Properties predicted by machine learning for known or invented materials

When C$_{41}$H$_{35}$FeNGe$_2$ (space group P1, no. 1) is calculated with ML-r²SCAN+rVV10 shifted to the HSE06 gap, the predicted energy difference ΔE (absorption onset minus band gap) is 0.138 eV.
When MgIn11S18 (space group P1) is calculated with ML-r²SCAN+U shifted to the HSE06 gap, the predicted energy difference ΔE (absorption onset minus band gap) is 0.132 eV.
We ran ML-r²SCAN shifted to the HSE06 gap on Li$_2$CdSiO$_4$ (space group Pnma, no. 62) and found that its predicted energy difference ΔE (absorption onset minus band gap) is 0.551 eV.
We ran ML-r²SCAN shifted to the HSE06 gap on Ca$_2$OSe (space group P$\bar{1}$, no. 2) and found that its predicted energy difference ΔE (absorption onset minus band gap) is 0.217 eV.